Approximate values from a learned model for materials that may not exist (not first-principles results).

We ran ML-r²SCAN+rVV10 on melt-quenched amorphous Zr₀.₄₉Hf₀.₃₇Ta₀.₁₄O₂.₀₇ (remark: a learned potential made the glass) and found that its ρ is 7.38 g cm⁻³. When melt-quenched amorphous Si₀.₄₃Al₀.₄Ta₀.₀₉La₀.₀₈OxNy (N/(N+O) = 0.11) is calculated with ML-r²SCAN+rVV10 (remark: a learned potential made the glass), the ρ is 3.69 g cm⁻³. We ran ML-r²SCAN+rVV10 on melt-quenched amorphous Hf₀.₄Zr₀.₄Al₀.₁₂Nb₀.₀₈O₁.₉₈ (remark: a learned potential made the glass) and found that its ρ is 6.87 g cm⁻³. When melt-quenched amorphous Si₀.₅₄B₀.₄₆OxNy (N/(N+O) = 0.48) is calculated with ML-r²SCAN+rVV10 (remark: a learned potential made the glass), the ρ is 2.32 g cm⁻³.